# Output of a DFT surrogate for known or invented materials

[ML-r2SCAN on a learned potential's paths] lanthanum dititanate [Fd-3m, No. 227], vacancy-mediated O self-diffusion, ion charge: -2, path: the easiest: diffusion barrier = 0.42 eV
[ML-r2SCAN on a learned potential's paths] Hf2Be3 [Cmcm], Be migration by the interstitial mechanism, path: the easiest: diffusion barrier = 0.63 eV
[ML-HSE06 on a learned potential's paths] Mg2Si5O12 [Ima2, No. 46], vacancy-mediated Mg self-diffusion, ion charge: 2, path: the easiest: diffusion barrier = 1.56 eV
[ML-HSE06 on a learned potential's paths] NaLiZnP2O7 [P2_1/c, No. 14], diffusion of interstitial P, ion charge: 2, path: the easiest: diffusion barrier = 1.02 eV
[ML-HSE06 on a learned potential's paths] Cu3AsS4 [Pmn21], Cu migration by the vacancy mechanism, charge: 1, path: the easiest: diffusion barrier = 0.81 eV
[ML-HSE06 on a learned potential's paths] Gd(HF)(GaF4)2F [P21/m], H migration by the interstitial mechanism, charge: 1, path: the easiest: diffusion barrier = 0.43 eV
[ML-HSE06 on a learned potential's paths] boron oxide [P3_121, No. 152], diffusion of interstitial O, ion charge: 1, path: the easiest: diffusion barrier = 0.68 eV
[ML-HSE06 on a learned potential's paths] Gd3VO7 [C222_1, No. 20], vacancy-mediated Gd self-diffusion, ion charge: 3, path: the easiest: diffusion barrier = 2.08 eV
[ML-HSE06 on a learned potential's paths] Sc6UO12 [R-3, No. 148], vacancy-mediated U self-diffusion, ion charge: 2, path: the easiest: diffusion barrier = 2.88 eV
[ML-r2SCAN on a learned potential's paths] LaFeSb2 [P4/nmm, No. 129], diffusion of interstitial Sb, path: the easiest: diffusion barrier = 0.38 eV
[ML-r2SCAN on a learned potential's paths] La3Ge4 [Cmcm], La migration by the interstitial mechanism, path: the easiest: diffusion barrier = 0.70 eV
[ML-r2SCAN on a learned potential's paths] silver thioarsenate [Pmn2_1, No. 31], vacancy-mediated Ag self-diffusion, ion charge: 1, path: the easiest: diffusion barrier = 0.33 eV
[ML-r2SCAN on a learned potential's paths] Tl2MoO6 [Pbca, No. 61], vacancy-mediated O self-diffusion, ion charge: -2, path: the easiest: diffusion barrier = 0.58 eV
[ML-r2SCAN on a learned potential's paths] Sr4VCu3O9 [P1, No. 1], vacancy-mediated Sr self-diffusion, ion charge: 2, path: the easiest: diffusion barrier = 1.70 eV
[ML-r2SCAN on a learned potential's paths] bismuth phosphate [I4_1/a, No. 88], vacancy-mediated Bi self-diffusion, ion charge: 3, path: the easiest: diffusion barrier = 2.99 eV
[ML-HSE06 on a learned potential's paths] calcium molybdate [I4_1/a, No. 88], diffusion of interstitial Ca, ion charge: 2, path: the easiest: diffusion barrier = 0.47 eV
[ML-r2SCAN+rVV10 on a learned potential's paths] germanium telluride [Pnma, No. 62], vacancy-mediated Ge self-diffusion, ion charge: 2, path: the easiest: diffusion barrier = 0.93 eV
[ML-r2SCAN on a learned potential's paths] CaGe2O5 [C2/c, No. 15], vacancy-mediated Ca self-diffusion, ion charge: 2, path: the easiest: diffusion barrier = 3.36 eV
[ML-HSE06 on a learned potential's paths] CdSi2O5 [P-1], Cd migration by the vacancy mechanism, charge: 2, path: the easiest: diffusion barrier = 1.88 eV
[ML-HSE06 on a learned potential's paths] CsNaLiAlO3 [Ama2], O migration by the vacancy mechanism, charge: -2, path: the easiest: diffusion barrier = 0.73 eV
[ML-HSE06 on a learned potential's paths] AgAl3As2Se2 [P-4m2, No. 115], vacancy-mediated Ag self-diffusion, ion charge: 1, path: the easiest: diffusion barrier = 0.48 eV
[ML-HSE06 on a learned potential's paths] RaSr2Sb2 [P-3m1, No. 164], diffusion of interstitial Sb, path: the easiest: diffusion barrier = 0.79 eV
[ML-HSE06 on a learned potential's paths] Ba4HfSn3O12 [I4mm, No. 107], vacancy-mediated O self-diffusion, ion charge: -2, path: the easiest: diffusion barrier = 0.76 eV
[ML-HSE06 on a learned potential's paths] Sr3MgPd [Pm-3m], Sr migration by the interstitial mechanism, charge: 2, path: the easiest: diffusion barrier = 0.13 eV